Estimated by a model fitted to DFT

- Ca₂Sn (001) [Pnma] deposited on PbTiO₃ (100) [P4mm]: ML-predicted r2SCAN+rVV10 ideal work of separation 1.93 J m⁻²
- FeSe₂ (101) [Pnnm] deposited on Ga₂O₃ (100) [C2/m]: ML-predicted r2SCAN+rVV10 ideal work of separation 0.43 J m⁻²
- Bi (011̄2) [R3̄m] deposited on Cr₃Si (110) [Pm3̄n]: ML-predicted r2SCAN+rVV10 ideal work of separation 3.16 J m⁻²
- HfS₂ (0001) [P3̄m1] deposited on Na₂S (110) [Fm3̄m]: ML-predicted r2SCAN+rVV10 ideal work of separation 0.32 J m⁻²
- Ta₃B₂ (111) [P4/mbm] deposited on Cd (101̄0) [P6₃/mmc]: ML-predicted r2SCAN+rVV10 ideal work of separation 2.64 J m⁻²
- VN (100) [Fm3̄m] deposited on Ni (110) [Fm3̄m]: ML-predicted r2SCAN+rVV10 ideal work of separation 2.99 J m⁻²
- Ti (101̄1) [P6₃/mmc] deposited on CoSn (0001) [P6/mmm]: ML-predicted r2SCAN+rVV10 ideal work of separation 4.74 J m⁻²
- MgIn₂S₄ (100) [Fd3̄m] deposited on BiO₂ (100) [C2/c]: ML-predicted r2SCAN+rVV10 ideal work of separation 1.04 J m⁻²